Estimates, from a fitted model

Table. ML-estimated volume per atom [Å³].
OsH5C5BrNO4 is 12.50
Ba2V4Cu3O15 is 13.45
ScC6SCl2O3 is 18.81
Rb3Ag4Te4 is 32.0
Cr4NaBiO14 is 14.82
Cd3Se2Cl2 is 25.9
Sn2AsClO4 is 17.27
LiP(SiO3)2 is 11.96
CdCoS2 is 20.5
Ce0.86Sm0.14O1.9 is 13.56
SbMoHSeO7 is 13.49
KErAs2H4O9 is 12.45
KNa4SiAs3 is 25.4
In2Te2S is 32.1
GaBH3C5NCl8 is 19.23
Sr2H6S4O4F is 13.86
Sr2Fe0.4Cu0.6TeO6 is 12.50
CaTeRhS6 is 21.8
H10Ga6AuBr is 14.89
Fe2CuCl8 is 23.7
Zn3Fe6H16O20 is 8.63
Pb0.82Cd0.18I2 is 40.1
Ba3(CdAu2)2 is 28.2
AlBr3H12S6 is 17.03
LiMgH2C3O7 is 10.07
Zn2.96In0.04Sb2 is 23.8
ErIn4Au2 is 21.8
BaNa2SiO4 is 14.33
fcc ruthenium monohydride is 7.94
Rh3In1.85Ga0.15S2 is 17.50
ErRh6Si3.6Pb0.4 is 14.66
Ca2Rh3Sn4 is 21.2